Estimates for ideal, clean interfaces

1. film of tetragonal Ba2ZrO4 (001) on hexagonal InGaO3 (11-20): ML-predicted r2SCAN+rVV10 work of separation 1.87 J/m²
2. Pt (111)/Si2N2O (110): ML-predicted r2SCAN+rVV10 (remark: this method failed its lab check) work of separation 1.93 J/m²
3. NiAl (110)/LiCl (110): ML-predicted r2SCAN+rVV10 (remark: this method failed a lab check: a work of adhesion's change between two substrates) work of separation 0.36 J/m²
4. film of monoclinic Sr2Ru3O10 (10-1) on η′-Cu6Sn5 (001): ML-predicted r2SCAN+rVV10 work of separation 1.81 J/m²